ML-r2SCAN gives Pb2SmFe3O8 [Pn-3m, no. 224] an electronic permittivity of 6.14.
ML-r2SCAN gives the strontium–magnesium anti-site defect pair in SrMgGe [P4/nmm, no. 129] (charge: 0) an energy to exchange two nearby atoms of 2.53 eV.
ML-r2SCAN predicts that Sc3AlN [Pm-3m, no. 221] has a shear modulus of 97 GPa.
ML-HSE06 gives La9CN4O3 [P-6m2, no. 187] an estimated band gap of 0.00 eV.
ML-r2SCAN predicts that the AgV3O8 (10-1) surface [P21/m, no. 11] has an ionization potential of 6.83 eV.
ML-r2SCAN predicts that K6Sr2CaMg2CdAs6 [P-1, no. 2] has an electronic permittivity by r2SCAN of 6.50.
ML-r2SCAN predicts that YPt4In [F-43m] has a plasma frequency of 3.74 eV.
ML-r2SCAN with HSE06's shift gives Ge0.59Te0.41 glass (remark: a learned potential made the glass; this method failed a lab check) an estimated Tauc gap of 0.33 eV.
ML-r2SCAN+rVV10 gives bilayer YHfI (remark: this method failed a lab check) a work of separation of 0.316 J/m².
ML-r2SCAN gives Y9Zn2Ru9Br [P-3m1, no. 164] a plasma frequency of 3.05 eV.
ML-r2SCAN predicts that the ZrO2–crystalline VN interface, interfacial oxygen 4.5 nm⁻² (remark: a learned potential made the glass) has a unrelaxed work of separation of 3.84 J/m².
ML-r2SCAN+rVV10 gives Co (0001) in contact with Al-terminated LiAlO2 (101) (remark: this method failed a lab check) a work of separation of 1.58 J/m².
ML-r2SCAN with HSE06 band edges gives the ZnO (000-1)/VSi2 interface (remark: this method failed a lab check) an electron barrier of -0.07 eV.
ML-r2SCAN gives Li3MgNbGeO7 [C2/m, no. 12] an electronic permittivity of 3.79.
ML-PBEsol+U gives V3Cd3Cu9As3O28 [P21/m, no. 11] (remark: without LO-TO splitting) a highest zone-center phonon frequency of 887 cm⁻¹.
ML-r2SCAN+rVV10 predicts that monolayer SnSe on WSi2(110) has a unrelaxed work of separation of 1.54 J/m².
ML-r2SCAN with HSE06's shift predicts that amorphous Al67La26Sr7 oxide (remark: a learned potential made the glass; this method failed a lab check) has an estimated Tauc gap of 5.94 eV.
ML-r2SCAN predicts that amorphous Si67Al13Sr11Ca9 oxide (remark: a learned potential made the glass) has a static dielectric constant of 6.13.
ML-r2SCAN, averaged at 300 K, over all directions predicts that LuCl3 [R-3c, no. 167] has a mean hole mass of 1.96 mₑ.
ML-r2SCAN+rVV10 gives Sn0.84Hf0.16O2 glass (remark: a learned potential made the glass) a formation energy of -2.04 eV/atom.
ML-r2SCAN gives Fe0.66Sc0.25Hf0.09 glass (remark: a learned potential made the glass; the modulus is about 15% above a fully relaxed glass's) a Young's modulus of 94 GPa.
ML-r2SCAN gives LiSr2Nb3O10 [I-4m2, no. 119] a bulk modulus of 110 GPa.
ML-HSE06 gives RbK2CuS2 [P1] an estimated band gap of 3.03 eV.
ML-r2SCAN+rVV10 with HSE06 band edges predicts that W on Si's site in La6Si3Te5Se3 [R-3m] (remark: further charges may be stable) has a transition level above valence band (+1/0) of 0.58 eV.
ML-r2SCAN gives the W4RhTi4B (001) surface [P1, no. 1] an adsorption energy of H by r2SCAN of -1.16 eV.
ML-r2SCAN with HSE06 band edges predicts that a bismuth dopant on a silicon site in CaSiP2 [C2/c, no. 15] (remark: further charges may be stable) has a transition level above valence band (0/-1) of 1.15 eV.
ML-r2SCAN gives Pb2FeSbO6 [Fm-3m, no. 225] an estimated band gap of 1.76 eV.
ML-r2SCAN predicts that the (105) surface of TiBe8Sn7As16 [I-4] has a surface energy of 0.90 J/m².
ML-r2SCAN gives the SiGe (110)/Be5Au interface an interface energy of 0.98 J/m².
an ML model of the study of a defect (r2SCAN+rVV10, against HSE06's band edges) predicts that a phosphorus interstitial defect in Sb4Se3S3 [Pmc21, no. 26] (remark: further charges may be stable) has a defect's formation energy in mid-gap, under the growth that favours it of 0.88 eV.
ML-HSE06 predicts that CuMgCoF6 [C2/c, no. 15] has an electronic permittivity of 2.29.
ML-r2SCAN predicts that the (100) facet of CrGe16Hf6O44(ZnO4) [C2, no. 5] has an ionization potential of 7.50 eV.